Please note that all values here are machine-learned estimates of the indicated method's results, not actual calculations or measurements. Some random noise has been added.

Density functional theory with estimated r2SCAN puts the impurity-modified work of separation for Pd(001) in contact with tugarinovite-type MoO2(100) across an interface containing N at 8.5 atoms per nm² (remark: not checked against measurements) at 0.0 J/m².
System: the Mo(110)/Mo-ended SrMoO3(001) (cubic perovskite structure) interface with a sheet density of 4.8e14 B atoms per cm² (remark: this method has passed no lab check, and failed one on pairs that react); functional: estimated r2SCAN+rVV10; interfacial work of separation: about 3.73 J/m².
In the estimated r2SCAN+rVV10 description of Ni(001)/Pd-ended PdCoO2(0001) (delafossite structure) with 0.69 ML of B between film and substrate (remark: this method has passed no lab check, and failed one on pairs that react), the film-substrate work of separation (including relaxation, with the impurity remaining on the surface where it is more stable) is about 5.79 J/m2.
For an overlayer of Na(110) on rock salt-type BaO(001) with a sheet density of 3.3e14 F atoms per cm² at the buried interface (remark: this method failed a lab check: a work of adhesion's change between two substrates), estimated r2SCAN+rVV10 gives the relaxed separation energy per unit area as about 0.5 J/m2.
The work of adhesion (energy per area to part the interface into relaxed surfaces, leaving the impurity where the energy is lower) for an overlayer of Pt(111) on Pt-ended delafossite-type PtCoO2(0001) with an amount of F equivalent to 0.86 ML at the buried interface (remark: this method has passed no lab check, and failed one on pairs that react), according to estimated r2SCAN+rVV10, is about 1.9 J/m2.
This section concerns the Ru(0001)/V-ended aluminium diboride-type VB2(0001) interface with Cr at an areal density of 3.7 nm^-2 (remark: this method has passed no lab check, and failed one on pairs that react), whose work of separation (relaxed separated slabs minus the joined interface, per unit area, with the impurity on its preferred side) in estimated r2SCAN+rVV10 is about 4.7 J/m².
